Calculated results with some random noise added

compound	symmetry	system	theory	remark	energy of the -1/-2 transition above the valence band top [eV]
monoclinic HfO2	P21/c	Ca on Hf's site next to interstitial Li	approximate HSE06	at or just beyond a band edge in HSE06	6.43